compound  symmetry  functional  shear elastic modulus [GPa]
Ba5Pd4Ag  P4/mmm  ML-r2SCAN  14.6
TaSn4Sb4Se2  P4/nmm  ML-PBEsol  28.5
K2Na3P3O10  C2/c  ML-r²SCAN+rVV10  24.1
La9Be2PdPt6  C2/m, no. 12  ML-r2SCAN  17.4